Neural-network predictions for possibly hypothetical materials (not calculations)

With ML-r2SCAN, we obtain for monoclinic La₃NdMnGa₉Si₃ [C2/m] a characteristic Debye temperature Θ of 339 K.
With ML-r2SCAN, we obtain for trigonal Pr₂CF₂ [P3̄m1] (absolute temperature 300 K) a frequency at 90% cumulative lattice thermal conductivity of 190 1/cm.
Calculations on hexagonal HfZrNi₄Ga₂ [P6̄m2] with ML-r2SCAN yield an imaginary part of the interband dielectric function at 0.75 eV of 28.8.
Calculations on orthorhombic Rb₂Lu₂Si₃O₁₀ [Fdd2] with ML-r2SCAN yield a normal-incidence reflectivity from ε∞ of 0.0625.
Calculations on YMnCo4 [F-43m] with ML-r2SCAN yield a current spin polarization of 31 %.
With ML-r2SCAN+U, we obtain for monoclinic FeBS₂O₉ [C2/m] (absolute temperature 300 K) a median lifetime of heat-carrying phonons of 2.94 ps.
With ML-r2SCAN, we obtain for trigonal Ti₄Co₂Ni₃ [P3̄m1] a D(EF) with spin-orbit interaction of 0.68 per eV per atom.
With ML-r2SCAN, we obtain for tetragonal Ba₅Sc₅Ni₂Sn₅ [I4/mcm] a reflectivity (450 nm) of 43.8 %.